Output of a DFT surrogate for materials that may not exist

crystalline WZr gate on a-SiO₂
functional: ML-DFT-r2SCAN
remark: a learned potential made the glass
unrelaxed work of separation: 3.05 J/m²

crystalline PdRe gate on a-HfO₂
functional: ML-DFT-r2SCAN
remark: a learned potential made the glass
unrelaxed work of separation: 1.93 J/m²

crystalline WNbC₂ gate on a-HfSiO₄, with 4.5 interfacial O atoms per nm²
functional: ML-DFT-r2SCAN
remark: a learned potential made the glass
unrelaxed work of separation: 1.54 J/m²

Ir₃Au gate on a-HfSiO₄
functional: ML-DFT-r2SCAN
remark: a learned potential made the glass
unrelaxed work of separation: 0.53 J/m²

crystalline RuTa on amorphous ZrO2 with 7 O/nm² between them
functional: ML-DFT-r2SCAN
remark: a learned potential made the glass
unrelaxed work of separation: 3.01 J/m²

crystalline MgAlN₂ gate on a-Al₂O₃, with 4.5 interfacial O atoms per nm²
functional: ML-DFT-r2SCAN
remark: a learned potential made the glass
unrelaxed work of separation: 3.24 J/m²

crystalline ReZr gate on a-HfO₂, with 2 interfacial O atoms per nm²
functional: ML-DFT-r2SCAN
remark: a learned potential made the glass
unrelaxed work of separation: 3.99 J/m²

largely disordered Hf₃Ca gate on a-ZrO₂
functional: ML-DFT-r2SCAN
remark: a learned potential made the glass
unrelaxed work of separation: 4.75 J/m²

MoHf gate on a-ZrO₂
functional: ML-DFT-r2SCAN
remark: a learned potential made the glass
unrelaxed work of separation: 3.94 J/m²

Pt₃Bi gate on a-Al₂O₃
functional: ML-DFT-r2SCAN
remark: a learned potential made the glass
unrelaxed work of separation: 0.40 J/m²

crystalline Ru₃Al gate on a-ZrO₂
functional: ML-DFT-r2SCAN
remark: a learned potential made the glass
unrelaxed work of separation: 1.95 J/m²

CoSb gate on a-HfO₂, with 2 interfacial O atoms per nm²
functional: ML-DFT-r2SCAN
remark: a learned potential made the glass
unrelaxed work of separation: 1.12 J/m²